These notes report only estimates from a machine-learned model of what the named methods would give, not calculations or measurements. Some random noise has been added.

Method: ML-estimated r2SCAN; property: relaxed work of separation; structure: the Ni(001)/SrO(001) boundary decorated with a sheet density of 7.6e14 nitrogen atoms per cm² (remark: not checked against measurements); value: 0.5 J/m2.
Estimated minimum segregation energy (interface minus semiconductor interior, at the most favourable site) for cobalt at an interstitial site in the interfacial region of Sr (fcc)/Si(110) (remark: an idealized interface) (ML-estimated r2SCAN): about -1.73 eV.
When the P_S–Si_Zn center in zinc blende ZnS is treated with ML-estimated HSE06, the binding energy for neutral pair from neutral constituents (energy cost of separating the pair) is about 4.4 eV.
For a system consisting of As on W's site next to La on W's site in 2H-WSe2 (P63/mmc), the ML-estimated HSE06 binding energy (positive if they attract) (between neutral defects) is 0.73 eV.
The ML-estimated r2SCAN functional places the separation energy per unit area (after relaxation, impurity kept on the side that minimizes the energy) for the Ta(110)/Ti5Si3(10-10) stack with 9.2 atoms of titanium per square nanometre between the layers (remark: not checked against measurements) at 3.73 J/m2.
The ML-estimated r2SCAN number for the segregation energy (best interface site versus semiconductor bulk, negative values favour pile-up) of the N_i defect sitting between the ScZn12 film and the Si(111) surface (remark: an idealized interface) is -2.2 eV.
The best-site segregation energy that ML-estimated r2SCAN assigns to nitrogen at a site normally held by Si at an interface site in the SrGe/Si(110) stack (remark: an idealized interface) is -2.76 eV.
